Machine-learning estimates, not calculations

Q: What does ML-estimated DFT-HSE06 give for the (Br_N + Mg_Ga) complex in gallium(III) nitride?
A: The complex binding energy for Br_N^{2+} + Mg_Ga^{-} -> (Br_N–Mg_Ga)^{+} (energy cost of separating the pair) is 1.34 eV.

Q: What does estimated DFT-HSE06 give for the (In_Zn + Nb_Zn) complex in zinc(II) oxide (remark: shallow levels aren't counted)?
A: The (4+/3+) thermodynamic transition level below the conduction band edge is 1.43 eV.

Q: What does ML-DFT-r2SCAN give for diffusion of interstitial Sr in 3C-carborundum (doubly positive)?
A: The migration barrier is 2.3 eV.

Task: estimate the ML-estimated DFT-HSE06 result for the (C_Ga + Hf_Ga) complex in monoclinic gallia.
Answer: complex binding energy for C_Ga^{2+} + Hf_Ga^{+} -> (C_Ga–Hf_Ga)^{3+} (energy cost of separating the pair) -0.32 eV

Task: estimate the ML-estimated DFT-HSE06 result for the (Cu_La + Si_O) complex in hexagonal lanthanum(III) oxide.
Answer: complex binding energy for Cu_La^{2-} + Si_O^{2-} -> (Cu_La–Si_O)^{4-} (energy cost of separating the pair) 0.99 eV

Task: estimate the ML-predicted DFT-r2SCAN result for diffusion of interstitial C in α-quartz germanium oxide (doubly positive).
Answer: migration barrier 1.29 eV

Q: What does estimated DFT-HSE06 give for the (Sr_Zr + Co_i) complex in hafnium zirconate [No. 7] (an ordered alloy)?
A: The complex binding energy for neutral defects (energy cost of separating the pair) is 5.49 eV.

Task: estimate the estimated DFT-HSE06 result for the (B_Ge + Ga_Ge) complex in zinc-blende SiGe (an ordered alloy).
Answer: complex binding energy for B_Ge^{-} + Ga_Ge^{-} -> (B_Ge–Ga_Ge)^{2-} (energy cost of separating the pair) -0.29 eV

Task: estimate the surrogate DFT-HSE06 result for the (N_O + O_Si) complex in zircon-type ZrSiO4.
Answer: complex binding energy for N_O^{4+} + O_Si^{+} -> (N_O–O_Si)^{5+} (energy cost of separating the pair) 2.19 eV

Q: What does surrogate DFT-HSE06 give for Sc on In's site next to interstitial Mn in bixbyite In2O3 [Ia-3]?
A: The complex binding energy for Sc_In^{0} + Mn_i^{4+} -> (Sc_In–Mn_i)^{4+} (energy cost of separating the pair) is 0.26 eV.

Q: What does ML-estimated DFT-HSE06 give for the (C_O + F_i) complex in o-hafnium dioxide [No. 29]?
A: The complex binding energy for C_O^{+} + F_i^{-} -> (C_O–F_i)^{0} (energy cost of separating the pair) is 1.56 eV.

Task: estimate the ML-estimated DFT-HSE06 result for the (Ge_Sr + La_Sr) complex in antiferrodistortive strontium titanium oxide (remark: shallow levels aren't counted).
Answer: (+/−) thermodynamic transition level above the valence band edge 3.3 eV

Task: estimate the surrogate DFT-HSE06 result for the (Co_i + H_i) complex in gallium(III) arsenide (remark: shallow levels aren't counted).
Answer: (2+/0) thermodynamic transition level above the valence band edge 0.4 eV

Q: What does ML-predicted DFT-HSE06 give for Cl on S's site next to Na on Mo's site in 2H-MoS2 [P63/mmc]?
A: The complex binding energy for Fermi energy at the valence band edge (energy cost of separating the pair) is 1.5 eV.

Task: estimate the surrogate DFT-HSE06 result for the (Ag_C + Ge_C) complex in cubic diamond (carbon).
Answer: complex binding energy for Fermi energy at the valence band edge (energy cost of separating the pair) 1.49 eV

Task: estimate the ML-DFT-HSE06 result for the (Ge_Al + Sn_Al) complex in aluminium nitride (remark: shallow levels aren't counted).
Answer: (2+/0) thermodynamic transition level above the valence band edge 3.91 eV

Q: What does estimated DFT-HSE06 give for diffusion of the P_O-V_O complex in rutile titania (singly positive)?
A: The migration barrier is 1.73 eV.

Task: estimate the surrogate DFT-HSE06 result for the (As_Si + Cd_Si) complex in β-trisilicon tetranitride.
Answer: complex binding energy for As_Si^{+} + Cd_Si^{-} -> (As_Si–Cd_Si)^{0} (energy cost of separating the pair) 0.87 eV

Task: estimate the estimated DFT-HSE06 result for N on O's site next to Se on O's site in alpha-Al2O3 [R-3c] (remark: shallow levels aren't counted).
Answer: (3+/2+) thermodynamic transition level above the valence band edge 1.05 eV

Q: What does ML-estimated DFT-HSE06 give for the (Li_Zr + Sc_Zr) complex in baddeleyite (zirconium oxide)?
A: The complex binding energy for Li_Zr^{3-} + Sc_Zr^{-} -> (Li_Zr–Sc_Zr)^{4-} (energy cost of separating the pair) is -0.44 eV.

Q: What does ML-DFT-HSE06 give for the (Fe_W + C_i) complex in 2H-tungsten disulphide [No. 194] (remark: shallow levels aren't counted)?
A: The (0/−) thermodynamic transition level above the valence band edge is 1.23 eV.

Q: What does surrogate DFT-HSE06 give for Ti migration by the interstitial mechanism in Si [Fd-3m] (diamond-cubic, charge -1)?
A: The migration barrier is 1.74 eV.

Task: estimate the estimated DFT-HSE06 result for Ga on O's site next to Se on O's site in rutile SnO2 [P42/mnm].
Answer: complex binding energy for Ga_O^{5+} + Se_O^{0} -> (Ga_O–Se_O)^{5+} (energy cost of separating the pair) 0.99 eV

Q: What does ML-estimated DFT-HSE06 give for the (P_W + F_i) complex in 2H-tungsten(IV) selenide [No. 194]?
A: The complex binding energy for Fermi energy at the conduction band edge (energy cost of separating the pair) is -0.29 eV.